## WRhPd [#107]
ML-r²SCAN results
absorption of a small sphere in water (400 to 700 nm): 9.8 μm²/μm³